Machine-learning estimates, not calculations

With ML-r2SCAN+rVV10, we obtain for a film of NbRu (110) on W5Si3 (101) a work of separation of 4.67 J/m².